Calculated results with some random noise added

We ran approximate HSE06 on Hf-site Nb paired with a Hf vacancy in monoclinic HfO2 (remark: the host may rearrange around Nb_Hf–v_Hf(+1); Nb_Hf–v_Hf can rearrange into a lower defect; the host may rearrange around v_Hf(0)) and found that its binding energy of the complex ((Nb(Hf)–V(Hf))^{•} from Nb(Hf)^{•} + V(Hf)^{×}, energy cost of separating the pair) is 0.18 eV.
We ran approximate HSE06 on P on Si's site next to a vacancy of O in α-quartz SiO2 in P3221 (remark: the host may rearrange around P_Si–v_O(+2)) and found that its binding energy of the complex ((P(Si)–V(O))^{••} from P(Si)^{•} + V(O)^{•}, energy cost of separating the pair) is -0.14 eV.
We ran approximate HSE06 on a vacancy of O next to a vacancy of O in Si2N2O in Cmc21 and found that its binding energy of the complex (neutral defects, energy cost of separating the pair) is -0.07 eV.
We ran approximate HSE06 on Cd on Ga's site next to Sc on Ga's site in wurtzite GaN in P63mc and found that its binding energy of the complex (EF at the VBM, energy cost of separating the pair) is 0.35 eV.
When Hf on In's site next to Zr on In's site in bixbyite In2O3 in Ia-3 is calculated with approximate HSE06, the binding energy of the complex ((Hf(In)–Zr(In))^{••} from Hf(In)^{•} + Zr(In)^{•}, energy cost of separating the pair) is -0.11 eV.
When Ga-site Cd paired with a Ga vacancy in GaP is calculated with approximate HSE06 (remark: Cd_Ga–v_Ga(0) can rearrange into a lower defect; the host may rearrange around Cd_Ga–v_Ga(0); Cd_Ga–v_Ga can rearrange into a lower defect; v_Ga can rearrange into a lower defect), the binding energy of the complex ((Cd(Ga)–V(Ga))^{×} from Cd(Ga)′ + V(Ga)^{×} + h⁺, energy cost of separating the pair) is 1.5 eV.
When the vacancy paired with an interstitial Li atom in Ge is calculated with approximate HSE06 (remark: the atom fills the vacancy), the binding energy of the complex ((V(Ge)–Li(i))′′ from V(Ge)′′′ + Li(i)^{•}, energy cost of separating the pair) is 1.11 eV.
We ran approximate HSE06 on C on B's site next to C on N's site in h-BN in P63/mmc and found that its binding energy of the complex ((C(B)–C(N))^{•} from C(B)^{•} + C(N)^{×}, energy cost of separating the pair) is 0.99 eV.